These calculated values have been blurred a little, so none is exact.

Estimated valence band offset ΔE_v (positive if lower in the substrate) for the orthorhombic SrGd2O4(001)/cubic C(110) heterointerface (remark: 4f levels left out) (approximate r2SCAN+rVV10 with HSE06 band edges): about -0.90 eV.
At the approximate r2SCAN+rVV10 with HSE06 band edges level, the valence band offset ΔE_v (positive if lower in the substrate) for the tetragonal FeF2(001)/cubic FeSi(100) heterointerface is about -0.9 eV.
Applied to the tantalum–vacancy pair moving on the hafnium sublattice in monoclinic hafnium oxide (triply negative), approximate r2SCAN gives the upper limit on E_mig for 3D diffusion as 4.5 eV.
The approximate r2SCAN prediction for the highest TS energy among impurity hops of the zirconium–vacancy pair moving on the yttrium sublattice in rhombohedral yttrium oxyfluoride (doubly negative) (remark: In r2SCAN the search met a form with two or more host atoms on other elements' sites, 3.0 eV under the path's top) is about 3.06 eV.
Note on the P-doped a-Ti0.33(Si,Ge)0.67/Si0.5Ge0.5 contact (sample 4, dopant on Ge site 4 of the film, next to 2 Ti, 3 Ge and 1 Si): segregation energy E_seg from the bulk with approximate HSE06+SOC is -1.0 eV.
The ε(−2/−4) − E_v for lanthanum replacing hafnium complexed with tungsten replacing hafnium in monoclinic hafnium oxide (P21/c) (remark: some electrons of La_Hf–W_Hf(-4) may be the host's own), according to approximate r2SCAN, is 3.9 eV.
Based on approximate r2SCAN, the metastable ε(+1/0) − E_v for O on N's site next to O on N's site in wurtzite AlN (P63mc) is estimated at about 3.91 eV.
Next is Hf on In's site next to a vacancy of O in InGaZnO4 (P2/m, an ordered alloy), where approximate HSE06 puts the ε(+3/+1) − E_v at 2.6 eV.
The predicted highest TS energy among impurity hops for the lanthanum–vacancy pair moving on the hafnium sublattice in polar orthorhombic hafnium oxide (net charge -5) (remark: The r2SCAN search in 96 sites also met a path whose top is at only about 2.7 eV), using approximate r2SCAN, is about 2.83 eV.
For a system consisting of wide sample 3 of an amorphous Ti0.50Si0.50 contact on Si with Al at interstitial site 1 of the film (neighbours: 2 Ti, 6 Si), the approximate r2SCAN (VASP, unrelaxed) electron barrier height shift is -0.09 eV.
What does approximate HSE06 give for the bulk-to-interface segregation energy ΔE_seg (Al0.5Ga0.5As bulk reference) of Ge substituting for Al or Ga at the Al0.5Ga0.5As/GaAs(001) interface (at a coverage of 1.56 × 10¹⁴ atoms cm⁻²)? 0.00 eV.
Approximate r2SCAN bulk-to-interface segregation energy ΔE_seg (In0.5Al0.5As bulk reference) for H as an interstitial at the interface of In0.5Al0.5As on In0.5Ga0.5As(001) (1.44×10¹⁴ per cm²): about -0.26 eV.
